Output of a DFT surrogate for real and hypothetical materials.

## In<sub>2</sub>Ga<sub>3</sub>Ge<sub>2</sub>As<sub>4</sub>N<sub>3</sub> (C2/c), T = 300 K
ML-r2SCAN+rVV10 results
volumetric specific heat at constant volume: 1.8 MJ/(m³ K)

## Li<sub>2</sub>Cu<sub>3</sub>Zr<sub>2</sub>B<sub>4</sub>N<sub>4</sub> (P-6m2)
ML-r²SCAN results
density of states at the Fermi energy: 0.20 per eV per atom